Estimated by a model fitted to DFT

1. wurtzite beryllia, Li substitutional on Be adjacent to a Sb substitutional on Be (LiBe–SbBe): ML-HSE06 (remark: shallow levels aren't counted) transition level below conduction band (+2/0) 5.87 eV
2. cubic aluminum arsenide, La substitutional on Al adjacent to a Mo substitutional on Al (LaAl–MoAl): ML-estimated HSE06 (remark: shallow levels aren't counted) transition level below conduction band (0/-1) 0.29 eV
3. c-indium(III) oxide, Al substitutional on In adjacent to a Se substitutional on O (AlIn–SeO): ML-HSE06 (remark: shallow levels aren't counted) transition level below conduction band (+4/+2) 1.72 eV
4. 2H-WS2 in P63/mmc, interstitial Li next to interstitial Mn: ML-predicted HSE06 (remark: shallow levels aren't counted) transition level below conduction band (+1/0) 0.1 eV
5. alpha-stannous oxide in P4/nmm, P substitutional on Sn adjacent to interstitial Li (P_Sn–Li_i): surrogate HSE06 (remark: shallow levels aren't counted) transition level below conduction band (+2/0) 0.38 eV
6. cubic calcium fluoride in Fm-3m, Sb substitutional on Ca adjacent to interstitial Cu (Sb_Ca–Cu_i): ML-estimated HSE06 (remark: shallow levels aren't counted) transition level below conduction band (-2/-4) 0.26 eV
7. quartz-type germania, Be substitutional on Ge adjacent to a Ca substitutional on Ge (BeGe–CaGe): ML-estimated HSE06 (remark: shallow levels aren't counted) transition level below conduction band (-1/-2) 2.24 eV
8. ferroelectric orthorhombic hafnia, C substitutional on Hf adjacent to a Li substitutional on Hf (CHf–LiHf): ML-estimated HSE06 (remark: shallow levels aren't counted) transition level below conduction band (-1/-3) 4.11 eV
9. Cu2O in Pn-3m, F on O's site next to a vacancy of Cu: surrogate HSE06 (remark: shallow levels aren't counted) transition level below conduction band (0/-1) 0.36 eV
10. zinc-blende Si0.5Ge0.5, La substitutional on Ge adjacent to a P substitutional on Ge (LaGe–PGe), ordered mixed crystal: ML-estimated HSE06 (remark: shallow levels aren't counted) transition level below conduction band (+1/0) 0.81 eV
11. zinc-blende indium(III) phosphide in F-43m, F substitutional on P adjacent to interstitial C (F_P–C_i): ML-estimated HSE06 (remark: shallow levels aren't counted) transition level below conduction band (+1/0) 0.53 eV
12. diamond cubic Si in Fd-3m, C on Si's site next to interstitial vanadium (V, which isn't a vacancy): surrogate HSE06 (remark: shallow levels aren't counted) transition level below conduction band (+2/+1) 0.82 eV
13. zircon-type hafnium orthosilicate, Nb substitutional on Hf adjacent to a P substitutional on Hf (NbHf–PHf): ML-estimated HSE06 (remark: shallow levels aren't counted) transition level below conduction band (+1/-1) 2.87 eV
14. θ-aluminum oxide, Ag substitutional on Al adjacent to a Zr substitutional on Al (AgAl–ZrAl): surrogate HSE06 (remark: shallow levels aren't counted) transition level below conduction band (0/-1) 4.78 eV
15. h-BN in P63/mmc, Si on B's site next to Y on B's site: surrogate HSE06 (remark: shallow levels aren't counted) transition level below conduction band (+1/0) 2.25 eV
16. monoclinic gallium(III) oxide, C substitutional on O adjacent to a Sc substitutional on Ga (CO–ScGa): ML-HSE06 (remark: shallow levels aren't counted) transition level below conduction band (+4/+3) 2.11 eV